| formula | theory | remark | result |
|---|---|---|---|
| Tm2O3(110) [Ia-3]/Ge(110) [Fd-3m] | ML-r2SCAN+rVV10 with HSE06 band edges | 4f levels left out | band offset VBM(Tm2O3) − VBM(Ge) -3.77 eV |
| In0.9375Al0.0625P/GaAs on GaAs(001) | ML-HSE06+SOC | this method failed a lab check | band offset CBM(GaAs) − CBM(In0.9375Al0.0625P) 0.06 eV |